GaInLu in Pnma; ML-DFT (r2SCAN); avg. Im ε_inter for λ from 800 to 2500 nm 38